Properties predicted by machine learning for materials that may not exist

Calculations on Y3Sc2Ga3O12 in Ia-3d with ML-r²SCAN+U (remark: without LO-TO splitting) yield a highest Γ-point phonon frequency of 745 1/cm.

With ML-DFT-r2SCAN, we obtain for ZnAl2P2S in P3m1 (remark: without LO-TO splitting) a highest Γ-point phonon frequency of 469 1/cm.

Calculations on Bi2Te3 in P-3m1 with ML-r²SCAN+rVV10 (remark: without LO-TO splitting) yield a highest Γ-point phonon frequency of 146 1/cm.

With ML-r²SCAN+U, we obtain for K2Mn4Cd2NiN6O7 in P212121 (remark: without LO-TO splitting) a highest Γ-point phonon frequency of 1221 1/cm.